ThNCl in bilayer form was studied in ML-r²SCAN+rVV10 (remark: this method failed a lab check), where its work of adhesion equals 0.422 J/m².